{"compound": "MgTi2MnIr2Ga2", "space_group": "P-4m2", "method": "ML-r2SCAN meta-GGA", "plasma frequency [eV]": 1.86}
{"compound": "Ge(111) covered by TaNi2Ga", "method": "ML-r2SCAN meta-GGA", "interface energy [J/m²]": 0.65}